Learned estimates of DFT results (not first-principles results).

ML-r²SCAN run on BaAc3LaGa2Fe2O16 in P21 finished: shear elastic modulus = 60 GPa
ML-r²SCAN run on a-W-Ti-P (20 at.% Ti and 6 at.% P, balance W) (remark: a learned potential made the glass; the modulus is about 15% above a fully relaxed glass's) finished: E = 197 GPa
ML-r2SCAN+rVV10 on a learned potential's paths run on mercury(II) selenide in P3₂21, Hg diffusion via vacancies, ion charge: 2, path: the easiest finished: migration energy = 0.6 eV
ML-r2SCAN+U, with HSE06's ε∞ run on Sr3AcFeSn4O14 in P-3 finished: ε(0) = 16
ML-r2SCAN+rVV10 with HSE06 band edges run on TiO₂(100) (rutile structure) covered by Cu(111) finished: barrier height ΦBn = 0.3 eV
ML-r²SCAN run on Co₇Ge₄(31-1) surface in Cm finished: surface formation energy = 1.4 J m-2
ML-HSE run on CeNbF₆ in P312 finished: predicted energy band gap = 2.6 eV
ML-r2SCAN with HSE06 band edges run on stannite AZTS, Ag vacancy (V_Ag), at the chemical potential limit most favorable to the defect (remark: further charges may be stable) finished: ΔHf (EF = E_VBM + Eg/2) = 0.4 eV
ML-GGA-PBEsol run on CaNbIn₂ in Amm2 finished: shear elastic modulus = 32 GPa
ML-r2SCAN with HSE06 band edges run on ScNiGa₂ contact on InGaP₂(001) (remark: this method failed a lab check) finished: barrier height ΦBn = 0.6 eV
ML-HSE run on non-crystalline lanthanum silicon aluminum oxide (La₀.₄₄Si₀.₃₁Al₀.₂₅O₁.₆₅₅) (remark: a learned potential made the glass) finished: predicted gap with tail states = 5.6 eV
ML-r²SCAN run on HErO₂ in P2₁/c, Er–H exchange defect, charge: 0 finished: ΔE for site exchange of a nearby atom pair = 4.1 eV
ML-r²SCAN run on LaAg₂BiO₂S₂ in P2₁, at 300 kelvin finished: lattice thermal conductivity without isotope scattering = 0.8 W/(m·K)
ML-r2SCAN with HSE06 band edges run on Sr₅Mo₂N₇ in P-1, N-site C (C_N) (remark: further charges may be stable) finished: charge-state transition level (0/-) referenced to the VBM = 0.9 eV
ML-r2SCAN+rVV10 run on BaPbSe2 in Pmm2, neutral Se vacancy, Se-rich finished: defect formation energy = 3.2 eV
ML-r²SCAN run on Sr₉SnSe₂S₈ in P2₁ finished: high-frequency dielectric constant ε∞ = 5.0